Machine-learning estimates, not calculations

compound  theory  remark  work of separation [J/m²]
rhombohedral RhF3(01-12) grown on HfO2(010) (Pbca)  estimated r²SCAN+rVV10  -  2.4
orthorhombic CoB(110) grown on monoclinic HfSe3(101)  estimated r²SCAN+rVV10  this method failed a lab check: work of separation  1.8
Pm-3m Sc3InN(110) on Pbcn AlTaO4(010)  estimated r²SCAN+rVV10  this method failed a lab check: work of separation  2
pyrite-type PdAs2(110) grown on hexagonal Zr(0001)  estimated r²SCAN+rVV10  -  3.4
P63/mmc NiAs(10-11) on P63/mmc Ti3Al(10-10)  estimated r²SCAN+rVV10  -  4
monoclinic NbAs2(20-1) grown on hexagonal Mg(10-10)  estimated r²SCAN+rVV10  -  2
C11b TaNi2(112) grown on cubic TiW(110) [bcc (110)]  estimated r²SCAN+rVV10  -  4.8
tetragonal CoPt(001) grown on monoclinic NbAs2(10-1)  estimated r²SCAN+rVV10  -  3
SiC(11−20) (4H structure)–Ca(111) interface  estimated r²SCAN+rVV10  this method failed its lab check  2.5
LaInO3(010) (orthorhombic perovskite structure)–Ru(0001) interface  estimated r²SCAN+rVV10  this method failed a lab check: a work of adhesion's change between two substrates  2.3
Pm-3m TiIr3(111) on I41/amd Sn(110)  estimated r²SCAN+rVV10  -  3.1
pyrite CuS2(110) grown on cubic CoAl2O4(110)  estimated r²SCAN+rVV10  this method failed a lab check: work of separation  1.3
P3121 GeO2(01-11) on Pna21 BeSiN2(010)  estimated r²SCAN+rVV10  -  1.6
BaF2(111) (fluorite structure)–Ag(111) interface  estimated r²SCAN+rVV10  this method failed a lab check: a work of adhesion's change between two substrates  0.4
tetragonal MnAl(001) grown on cubic CoAl(110)  estimated r²SCAN+rVV10  -  4.3
rhombohedral LiRhO2(0001) grown on cubic CeO2(110)  estimated r²SCAN+rVV10  -  1.6
hexagonal Zr(0001) grown on hexagonal Y5Ge3(0001)  estimated r²SCAN+rVV10  -  2.8
tetragonal Co2B(101) grown on monoclinic BaTi2O5(10-1)  estimated r²SCAN+rVV10  this method failed a lab check: work of separation  1.4
monoclinic Sc2Si2O7(010) grown on TiO2(101) (P4_2/mnm)  estimated r²SCAN+rVV10  -  1.1
N-terminated Ta2N(0001) (ε-Fe2N structure)–Y(0001) interface  estimated r²SCAN+rVV10  this method has passed no lab check, and failed one on pairs that react  3.9
rhombohedral B(01-12) grown on cubic BeSe(110)  estimated r²SCAN+rVV10  -  1.5
Cmcm Y3Ge4(001) on Pm-3m LuPd(110)  estimated r²SCAN+rVV10  -  2
R-3m Bi(01-12) on P63/mmc Mg(10-10)  estimated r²SCAN+rVV10  -  1.2
pyrite CoS2(100) grown on ε-Ni3N(0001)  estimated r²SCAN+rVV10  -  2.8